{"formula": "a-Te83H17 (2.041 g/cc)", "xc": "ML-r2SCAN", "remark": "a learned potential made the glass", "static dielectric constant": 29.3}
{"formula": "non-crystalline AlSiTiOxNy (Al:Si:Ti = 50:43:7, O:N = 91:9)", "xc": "ML-r2SCAN", "remark": "a learned potential made the glass", "formation energy [eV/atom]": -2.83}
{"formula": "amorphous Se88Sc12 oxide", "xc": "ML-HSE06", "remark": "a learned potential made the glass", "estimated gap with tail states [eV]": 4.35}
{"formula": "orthorhombic Cu6InP3", "sg": "Imm2, orthorhombic", "xc": "ML-r2SCAN+rVV10", "formation energy [eV/atom]": -0.06}
{"formula": "triclinic Zn15Hf16OsS48", "sg": "P1, triclinic", "case": "(110) slab", "xc": "ML-r2SCAN", "surface energy [J/m2]": 0.59}
{"formula": "orthorhombic Pb2Cd3O7", "sg": "Cmc2_1, orthorhombic", "xc": "ML-r2SCAN", "static dielectric constant": 20.8}
{"formula": "interface of KTaO3 with PbTi0.5Ge0.5O3, coherently strained to (001)-oriented PbTiO3", "xc": "an ML model of a dielectric-dependent hybrid + SOC", "remark": "this method failed a lab check", "electron barrier from the first layer into the second [eV]": 0.50}
{"formula": "monoclinic Co5Pt2", "sg": "C2/m, monoclinic", "xc": "ML-r2SCAN", "shear modulus [GPa]": 88}
{"formula": "TlNb3O8", "sg": "Cmcm", "case": "N on O's site", "xc": "ML-r2SCAN with HSE06 band edges", "remark": "further charges may be stable", "transition level above valence band (+1/0) [eV]": 0.74}
{"formula": "interface between Pt2Sn3 and Si (001), with Au segregation", "xc": "ML-r2SCAN with HSE06 band edges", "remark": "this method failed a lab check", "electron barrier [eV]": 0.71}
{"formula": "rhombohedral KErS2 (10-14) deposited on tetragonal GeO2 (110)", "xc": "ML-r2SCAN+rVV10 with HSE06 band edges", "remark": "4f levels left out", "valence offset (film less substrate) [eV]": 2.45}
{"formula": "a-Ta0.9Al0.1O2.4/Si3Ge gate stack", "xc": "ML-r2SCAN with hybrid band edges", "remark": "a learned potential made the glass; this method failed a lab check", "electron barrier [eV]": 0.82}